La3CdAlS7 (P63, #173) | ML-r2SCAN | hole effective mass mh* 1.57 mₑ